All results below come from a machine-learned surrogate that estimates what the named method would give; none is a calculation or measurement. Some random noise has been added.

The ML-estimated HSE06 prediction for the pairing energy (isolated neutral defects minus neutral pair, positive if bound) of Br at a site normally held by O paired with Hf at a site normally held by Sn at nearest-neighbour distance in SnO2 is about 0.8 eV.
For the 1NN complex of the Cu interstitial with a single La atom replacing Ge in quartz-type GeO2, we find the ML-estimated HSE06 pair stabilization energy (energy saved by combining two neutral defects into a neutral complex) to be 4.81 eV.
Next is substitutional C on the N site as a nearest neighbour of the As_N substitutional defect in Si3N4, where ML-estimated HSE06 puts the binding energy (neutral pair relative to its separate neutral parts, positive if bound) at about 1.45 eV.
Density functional theory with ML-estimated HSE06 puts the pair binding energy for Ag at a site normally held by Al in the first coordination shell of one Zn atom in place of a host Al atom in wurtzite AlN (remark: all defects neutral) at 0.53 eV.
The ML-estimated HSE06 data give the pair binding energy for substitutional Re on the Al site and one B atom in an interstitial position on neighbouring sites in θ-Al2O3 (remark: all defects neutral) as about 2.45 eV.
For one Zn atom in an interstitial position in the first coordination shell of substitutional Si on the Ce site in CeO2, ML-estimated HSE06 gives the pair binding energy (energy of the isolated neutral defects minus that of the neutral pair) as 2.72 eV.
Checked the ML-estimated HSE06 defect-pair binding energy (all species neutral, positive for attraction) for Sr substituting for Ga and Nb substituting for Ga in adjacent positions in the GaN lattice and got about 3.1 eV.
With the ML-estimated HSE06 functional, the pair stabilization energy (energy saved by combining two neutral defects into a neutral complex) for a defect pair in HfO2 (P21/c) with Re at a site normally held by Hf next to the Bi-on-O substitution works out to about 2.44 eV.
When the H-on-O substitution and interstitial W on neighbouring sites in monoclinic ZrO2 is treated with ML-estimated HSE06, the pair dissociation energy (energy needed to split the neutral pair into isolated neutral defects) is 2.3 eV.
Entry for bulk 2H-WS2 containing substitutional Ag on the W site and one P atom in place of a host S atom as nearest neighbours: ML-estimated HSE06 defect binding energy (pair and separate parts all uncharged, positive means bound) = 0.53 eV.
As for Nb at an interstitial site directly beside one Mn atom in an interstitial position in monoclinic ZrO2, the complex binding energy (sum of the two neutral formation energies minus that of the neutral pair) with ML-estimated HSE06 comes out at about 0.97 eV.
Estimated pairwise binding energy for a single vanadium interstitial and the Ge-on-Zn substitution side by side in ZnS (remark: all defects neutral) (ML-estimated HSE06): 2.4 eV.
Note that the ML-estimated HSE06 association energy (energy released on pairing, with all species neutral) for the nearest-neighbour configuration of Ga on the Mo sublattice and an added Sc atom on top of the layer in monolayer MoS2 is about 4.9 eV.
For reference, the ML-estimated HSE06 neutral binding energy (referenced to the two isolated neutral defects, positive if pairing is favoured) for one Re atom in place of a host Zr atom as a nearest neighbour of one P atom in place of a host O atom in ZrO2 is 1.99 eV.
ML-estimated HSE06 predicts the pair binding energy (neutral charge states, negative if unbound) for one Pt atom in place of a host B atom with the Na interstitial as its nearest neighbour in BAs (F-43m) to be 0.7 eV.
